Learned estimates of DFT results for materials that may not exist (not simulated directly).

According to ML-DFT (r2SCAN), the (As_Se + Se_As) defect complex in PtAsSe (Amm2) (charge: 0) has a site-exchange energy for two neighboring atoms of 0.2 eV.
According to ML-r2SCAN+rVV10, the Li2Pt(OH)6 bilayer (remark: this method failed a lab check) has a work of separation W_sep of 0.72 J m⁻².